the a-Sn₀.₆Ta₀.₄O₂.₂–SiGe₃ interface was studied in ML-r²SCAN with hybrid band edges (remark: a learned potential made the glass; this method failed a lab check), where its electron barrier equals 0.27 eV. the a-Y₀.₆Hf₀.₄O₁.₇–indium antimonide interface was studied in ML-r²SCAN with hybrid band edges (remark: a learned potential made the glass; this method failed a lab check), where its electron barrier equals 3.23 eV. the a-Ba₂P₂O₇–AlGaAs₂ interface was studied in ML-r²SCAN with hybrid band edges (remark: a learned potential made the glass; this method failed a lab check), where its electron barrier equals 2.06 eV. Within ML-r²SCAN with hybrid band edges, amorphous P2O5 on Ge (remark: a learned potential made the glass; this method failed a lab check) is found to have an electron barrier of 4.52 eV. amorphous B0.7Dy0.3O1.5 on AlGaAs2 was studied in ML-r²SCAN with hybrid band edges (remark: a learned potential made the glass; this method failed a lab check; 4f levels left out), where its electron barrier equals 2.30 eV. the a-Ti₀.₈Si₀.₂O₀.₈₇N₀.₂₂–gallium nitride interface was studied in ML-r²SCAN with hybrid band edges (remark: a learned potential made the glass; this method failed a lab check), where its electron barrier equals 0.60 eV. Within ML-r²SCAN with hybrid band edges, the a-Ba₀.₉Al₀.₁O₁.₀₅–gallium nitride interface (remark: a learned potential made the glass; this method failed a lab check) is found to have an electron barrier of 0.92 eV. Within ML-r²SCAN with hybrid band edges, the a-Ta₀.₈Zr₀.₂H₂.₄–SiGe₃ interface (remark: a learned potential made the glass; this method failed a lab check) is found to have an electron barrier of 1.24 eV. the a-La₀.₈Hf₀.₂O₁.₃₇N₀.₁₅–gallium nitride interface was studied in ML-r²SCAN with hybrid band edges (remark: a learned potential made the glass; this method failed a lab check), where its electron barrier equals 1.49 eV. amorphous ErLaO3 on InGaAs2 was studied in ML-r²SCAN with hybrid band edges (remark: a learned potential made the glass; this method failed a lab check; 4f levels left out), where its electron barrier equals 2.67 eV. amorphous Ta0.8Al0.2O2.3 on 3C-SiC was studied in ML-r²SCAN with hybrid band edges (remark: a learned potential made the glass; this method failed a lab check), where its electron barrier equals 1.44 eV. the a-Al₀.₉Ba₀.₁O₁.₄₅–4H-SiC interface was studied in ML-r²SCAN with hybrid band edges (remark: a learned potential made the glass; this method failed a lab check), where its electron barrier equals 0.97 eV. the a-AlPO₄–monolayer tungsten disulfide interface was studied in ML-r²SCAN with hybrid band edges (remark: a learned potential made the glass; this method failed a lab check), where its electron barrier equals 2.46 eV. Within ML-r²SCAN with hybrid band edges, amorphous P0.7In0.3O2.2 on Si (remark: a learned potential made the glass; this method failed a lab check) is found to have an electron barrier of 2.00 eV. the a-SiO₁.₇₁N₀.₁₉–monolayer tungsten disulfide interface was studied in ML-r²SCAN with hybrid band edges (remark: a learned potential made the glass; this method failed a lab check), where its electron barrier equals 2.69 eV. the a-Ta₀.₈Ti₀.₂O₂.₄–Si₃Ge interface was studied in ML-r²SCAN with hybrid band edges (remark: a learned potential made the glass; this method failed a lab check), where its electron barrier equals 0.67 eV.